Throughout this document, values are a machine-learned model's estimates of what the named functional would produce, not calculations or measurements. Some random noise has been added.

The estimated DFT-r2SCAN number for the work of separation of V(110) in contact with Y2O3(110) across an interface containing H impurities at 1.0e15 cm⁻² (remark: not checked against measurements) is 0.85 J/m2.
For a system consisting of the In(101)/CeO2(111) interface after the addition of 5.6 atoms of N per square nanometre (remark: this method failed a lab check: a work of adhesion's change between two substrates), the estimated r2SCAN+rVV10 work of adhesion (energy per area to part the interface into relaxed surfaces, leaving the impurity where the energy is lower) is 1.01 J/m2.
Within estimated r2SCAN+rVV10, the relaxed interfacial work of separation for the Os(0001)/Ni2Si(210) stack with 12.1 atoms/nm² of N between the layers (remark: this method has passed no lab check, and failed one on pairs that react) comes to 2.3 J/m2.
Method: estimated DFT-r2SCAN; property: work of adhesion (energy per area to part the interface into relaxed surfaces, leaving the impurity where the energy is lower); structure: an interface holding Mn at 0.60 monolayer coverage between Ti(0001) and HfC(001) (remark: not checked against measurements); value: about 3.8 J/m2.
The table lists the estimated DFT-r2SCAN relaxed work of adhesion for W(110) on Ti5Si3(10-10) with 2.6 atoms of H per square nanometre where the two meet (remark: not checked against measurements) as 3.97 J/m2.
As for Cu(111) bonded to ZrO2-terminated BaZrO3(001) with 11.4 Cl atoms per square nanometre in between (remark: this method failed a lab check: a work of adhesion's change between two substrates), the relaxed interfacial work of separation with estimated r2SCAN+rVV10 comes out at 0.6 J/m2.
Q: What is the estimated DFT-r2SCAN interfacial work of separation for Ta(110) deposited over H at an areal density of 6.7 nm^-2 on ZrN(001) (remark: not checked against measurements)? A: 1.9 J/m2.
In the case of a layer of Bi(0001) on a substrate of NiSi(210) with 7.9e14 atoms/cm² of N sandwiched between them (remark: not checked against measurements), the interfacial work of separation from estimated DFT-r2SCAN is about 0.6 J/m2.
The table lists the estimated DFT-r2SCAN interfacial work of separation (both surfaces relaxed, impurity retained by the one that binds it more strongly) for LaInO3(010) coated with Ag(111), with N at 7.9 atoms per nm² at the boundary (remark: not checked against measurements) as about 0.37 J/m2.
Estimated relaxed film-substrate work of separation for the Sn(100)/ZrSiO4(101) interface with 1.1e15 F atoms per square centimetre (remark: not checked against measurements) (estimated DFT-r2SCAN): 1.50 J/m2.
Method: estimated r2SCAN+rVV10; property: relaxed film-substrate work of separation; structure: Na(110) on Sc2O3(110) with 12.5 H atoms per square nanometre where the two meet (remark: this method failed a lab check: a work of adhesion's change between two substrates); value: 1.07 J/m2.
Next is the Sn(100)/B-terminated ScB2(0001) boundary decorated with 11.7 B atoms per square nanometre (remark: not checked against measurements), where estimated DFT-r2SCAN puts the impurity-modified work of separation at 0.78 J/m2.
For an overlayer of Co(0001) on N-terminated MoN(11-20) with 4.5 atoms of Mg per square nanometre at the buried interface (remark: not checked against measurements), we find the estimated DFT-r2SCAN relaxed film-substrate work of separation to be 1.87 J/m2.
Turning to a layer of TiAl(101) on a substrate of ZrO2-terminated BaZrO3(001) with 9.7e14 N atoms per square centimetre sandwiched between them (remark: not checked against measurements), the estimated DFT-r2SCAN relaxed separation work amounts to 1.4 J/m2.
For the Ga(010)-on-Nb2O5(111) interface carrying 6.9e14 atoms/cm² of Mg (remark: not checked against measurements), we find the estimated DFT-r2SCAN relaxed work of separation to be about 1.5 J/m2.
In the estimated DFT-r2SCAN description of C-terminated W2C(110) covered first with C at 9.2 atoms per nm² and then with Sb(0001) (remark: not checked against measurements), the interfacial work of separation is 0.0 J/m2.
